{"formula": "In0.625Ga0.375As0.875P0.125/Al0.3125Ga0.6875As0.75Sb0.25 on a (001) In0.625Al0.3125Ga0.0625P substrate", "xc": "ML-HSE06+SOC", "remark": "this method failed a lab check", "VBO (In0.625Ga0.375As0.875P0.125 relative to Al0.3125Ga0.6875As0.75Sb0.25) [eV]": -0.06}
{"formula": "Cd0.4375Mg0.5625Se/MgS0.9375Te0.0625 on ZnSe(001)", "xc": "ML-HSE06+SOC", "remark": "this method failed a lab check", "VBO (Cd0.4375Mg0.5625Se relative to MgS0.9375Te0.0625) [eV]": 0.51}